## C12N8Ra3SrZr16 [No. 166]
ML-r²SCAN results
incompressibility: 176 GPa

## RbF(100) deposited on trigonal SiO2(10-10)
ML-r2SCAN+rVV10 with HSE06 band edges results
valence band discontinuity ΔEv (positive if higher in the film): 0.14 eV

## MgIn/InGaAs2(001) Schottky junction
ML-r2SCAN with HSE06 band edges results
remark: this method failed a lab check
Schottky barrier to the conduction band: -0.24 eV

## O6PdSr2Zr [No. 14]
ML-HSE results
estimated band gap: 2.89 eV

## Ga3Rh4Sn [No. 10]
ML-r²SCAN results
free-carrier plasma frequency: 5.19 eV

## non-crystalline indium-tellurium-selenium-sulfur (34 at.% In, 27 at.% Te, 5 at.% Se and 34 at.% S)
ML-r2SCAN+rVV10 results
remark: a learned potential made the glass
formation energy: -0.42 eV atom⁻¹

## S3SeSn2 [No. 19]
ML-r2SCAN+rVV10 results
estimated band gap: 1.19 eV

## Al3ILi3RbTe6 [No. 164]
ML-HSE results
estimated band gap: 2.40 eV

## C6Co2Fe2IrMo4Os [No. 7]
ML-r²SCAN results
incompressibility: 302 GPa

## Mn7Zr6 [No. 166]
ML-r2SCAN+rVV10 results
modulus of rigidity (G): 62 GPa

## BrN3Ru [No. 12]
ML-HSE results
estimated band gap: 1.77 eV

## Sr2Ni5Si4 [C2/m]
ML-r²SCAN results
estimated band gap: 0.00 eV

## amorphous Ta52Lu38Hf10 oxide
ML-r2SCAN+rVV10 results
remark: a learned potential made the glass
ρ: 8.60 g cm⁻³

## CuF6Ru [No. 2]
ML-r²SCAN results
ΔHf: -1.93 eV atom⁻¹

## Ge2O15SeTa4Te [No. 127]
ML-HSE results
estimated band gap: 3.83 eV

## junction between GaSb and MgS1−xSex (x = 0.8125), pseudomorphic on InP(001)
ML-HSE06 + SOC results
remark: this method failed a lab check
conduction band discontinuity ΔEc (positive if higher in the second layer): 0.10 eV

## Mn4O15Sr7 [No. 14], (011) surface plane, from the bulk band edges
ML-HSE results
ionization energy: 5.58 eV

## non-crystalline Si-B-Li-O (cation ratio Si:B:Li = 63:23:14)
ML-r2SCAN+rVV10 results
remark: a learned potential made the glass
formation energy: -2.83 eV atom⁻¹

## TlHgO(PO4) [P-1]
ML-r²SCAN results
estimated band gap: 1.31 eV

## Lu2In2SeS3 [P3m1]
ML-r2SCAN+rVV10 results
remark: without LO-TO splitting
ω_max(Γ): 293 cm⁻¹

## WMg on amorphous HfO2
ML-r²SCAN results
remark: a learned potential made the glass
unrelaxed Wad: 2.06 J/m2

## Co2Ga3SiTi3 [No. 62], (230) surface plane
ML-r2SCAN+rVV10 results
electron work function: 4.43 eV

## Cr2Ga2La3 [No. 71]
ML-r²SCAN results
estimated band gap: 0.00 eV

## YNiIr [Imma], Ir and Y on each other's sites, charge: 0
ML-r²SCAN results
site-exchange energy for two neighboring atoms: 3.15 eV